ScZrC₂ (R3̄m, no. 166); ML-DFT (r2SCAN); electron-phonon resistivity at 300 K: 12.2 μΩ cm
Hg₂Ti₃C₂(112̄0) slab (R3̄m, no. 166); ML-DFT (r2SCAN); vacuum work function: 3.88 eV
TaAlN₂ (P6₃/mmc, no. 194); ML-r²SCANh; low-frequency dielectric constant: 19.0
a-N₇₈Co₁₃B₉; ML-DFT (r2SCAN) (remark: a learned potential made the glass); mass density (ρ): 3.64 g/cm^3